# Surrogate-model predictions for real and hypothetical materials

We ran an ML model of the study of a defect (r2SCAN+rVV10, against HSE06's band edges) on an O atom occupying a Te lattice site (O_Te) in ordered Mg0.5Cd0.5Te (I-42d) (remark: further charges may be stable) and found that its formation energy of the defect with the Fermi level at mid-gap, under growth conditions that favour it is 2.2 eV. We ran ML-r2SCAN with HSE06 band edges on N on S's site in Ag2HgSiS4 (Pmn21) (in the growth that favours it most) (remark: further charges may be stable) and found that its midgap formation energy is 2.8 eV.